Estimates for ideal, clean interfaces

- Hf(0001)/TiSi-terminated Ti5Si3(0001) interface: ML-estimated r2SCAN+rVV10 (remark: this method has passed no lab check, and failed one on pairs that react) work of separation W_sep 3.69 J/m^2
- RuAl(100) [Pm-3m]/LaP(100) [Fm-3m] junction: ML-estimated r2SCAN+rVV10 (remark: this method failed a lab check: work of separation) work of separation W_sep 4.38 J/m^2
- R-3 BiI3(01-12) on R-3m Sb2Te2Se(0001): ML-estimated r2SCAN+rVV10 work of separation W_sep 0.2 J/m^2
- Ta2B(001) [I4/mcm]/YSi2(001) [I41/amd] junction: ML-estimated r2SCAN+rVV10 work of separation W_sep 4.65 J/m^2
- ScGe(001) [Cmcm]/NiB(111) [Cmcm] junction: ML-estimated r2SCAN+rVV10 work of separation W_sep 2.4 J/m^2
- Li3P(0001) [P63/mmc]/NdCuS2(001) [P21/c] junction: ML-estimated r2SCAN+rVV10 work of separation W_sep 0.59 J/m^2
- TiN(001)/V-terminated V2AlC(0001) interface: ML-estimated r2SCAN+rVV10 (remark: this method has passed no lab check, and failed one on pairs that react) work of separation W_sep 3.14 J/m^2
- FePt(100) [P4/mmm]/Pd4S(100) [P-421c] junction: ML-estimated r2SCAN+rVV10 work of separation W_sep 3.42 J/m^2
- P21/c Pd7Se2(10-1) on I-42m NiSi3P4(100): ML-estimated r2SCAN+rVV10 (remark: this method failed a lab check: work of separation) work of separation W_sep 2.71 J/m^2
- LaInO3(100) [Pnma]/CaZrO3(100) [Pnma] junction: ML-estimated r2SCAN+rVV10 work of separation W_sep 2.94 J/m^2
- LuNbO4(22-1) [C2/c]/BiOF(001) [P4/nmm] junction: ML-estimated r2SCAN+rVV10 work of separation W_sep 1.11 J/m^2
- Bi2Se3(0001) [R-3m]/ZrO2(100) [P42/nmc] junction: ML-estimated r2SCAN+rVV10 work of separation W_sep 0.48 J/m^2
- Ti3AlC2(0001) [P63/mmc]/YbSi2(11-20) [P6/mmm] junction: ML-estimated r2SCAN+rVV10 work of separation W_sep 3.15 J/m^2
- RhSi(100) [P213]/Zr(10-10) [P63/mmc] junction: ML-estimated r2SCAN+rVV10 work of separation W_sep 3.88 J/m^2
- Ho(10-10) [P63/mmc]/GaN(11-20) [P63mc] junction: ML-estimated r2SCAN+rVV10 (remark: this method failed a lab check: work of separation) work of separation W_sep 2.96 J/m^2
- Ta2N(10-10) [P-31m]/YAlO3(100) [Pnma] junction: ML-estimated r2SCAN+rVV10 (remark: this method failed a lab check: work of separation) work of separation W_sep 2.23 J/m^2